Neural-network predictions for materials that may not exist (not calculations):

With ML-DFT-HSE06, we obtain for GdAsO₄ (#7) an estimated direct gap Eg,dir with spin-orbit coupling included of 6.02 eV. Calculations on MnCu5 (Cmmm) with ML-DFT-r2SCAN yield a reflectivity (550 nm) of 56.2 %.